Machine-learned estimates follow: all values approximate what the named method would give, and none is a calculation or measurement. Some random noise has been added.

Modelling Fe at an interstitial site at the junction of V3Pd and Si(110) (remark: an idealized interface) with estimated r2SCAN, one finds that the segregation energy is -2.0 eV.
Modelling Al occupying one Si site at an interface site in the Cr3Ga (relaxed from COD 1524415)/Si(111) stack (remark: an idealized interface) with estimated r2SCAN, one finds that the dopant segregation energy (positive if the dopant prefers the semiconductor interior to every interface site) is about -1.4 eV.
Question: For Au(111)/zinc blende-type SiC(110) with 8.5e14 B atoms per square centimetre between film and substrate (remark: not checked against measurements), what is the relaxed separation energy per unit area in estimated r2SCAN? Answer: 2.8 J/m².
Method: estimated HSE06; property: association energy (energy released on pairing, with all species neutral); structure: the Au_Ge substitutional defect and an interstitial Cu atom side by side in Ge (Fd-3m); value: 1.1 eV.
System: an overlayer of TiN(001) on ζ-Fe2N-type V2C(110) with 0.42 ML of N at the buried interface (remark: not checked against measurements); functional: estimated r2SCAN; work of adhesion (energy per area to part the interface into relaxed surfaces, leaving the impurity where the energy is lower): 0.72 J/m².
As for an interstitial Cr atom attached to a dopant-vacancy complex of composition Se4V in germanium (remark: all defects neutral), the incremental interstitial binding energy with estimated HSE06 comes out at 1.68 eV.
Estimated HSE06 puts the binding energy for Mo substituting for Sn paired with one Li atom in an interstitial position at nearest-neighbour distance in litharge-type SnO (remark: all defects neutral) at 0.7 eV.
In estimated r2SCAN+rVV10, the relaxed work of adhesion associated with Sn(100) deposited over O at 0.75 monolayer coverage on MoO2(010) (tugarinovite structure) (remark: this method has passed no lab check, and failed one on pairs that react) is 1.0 J/m2.
In the case of Pt(111)/corundum-type Al2O3(0001) with 0.15 ML of B between film and substrate (remark: this method failed a lab check: a work of adhesion's change between two substrates), the interfacial work of separation from estimated r2SCAN+rVV10 is about 2.21 J/m².
